Estimates for ideal, clean interfaces

Compound	Method	Remark	Work of separation [J/m²]
orthorhombic P(010) covered by hexagonal Tm(10-10)	surrogate r²SCAN+rVV10	this method failed a lab check: work of separation	2.5
orthorhombic CuTe(001) covered by hexagonal NiSb(0001)	surrogate r²SCAN+rVV10	-	1.5
monoclinic Gd3BiO3(20-1) covered by CrVO4-type InVO4(011)	surrogate r²SCAN+rVV10	-	2.3
half-Heusler NbFeSb(110) covered by cubic MgAg(110)	surrogate r²SCAN+rVV10	this method failed a lab check: work of separation	2.3
antifluorite Na2O(111) covered by tetragonal AgGaS2(110)	surrogate r²SCAN+rVV10	-	0.3
FeB-type TiB(210) covered by body-centered cubic Ta(110)	surrogate r²SCAN+rVV10	-	4.7
rhombohedral YOF(0001) covered by cubic Rb2Se(111)	surrogate r²SCAN+rVV10	-	0.2
cubic CdF2(111) covered by trigonal Ti6O(0001)	surrogate r²SCAN+rVV10	this method failed a lab check: work of separation	3.3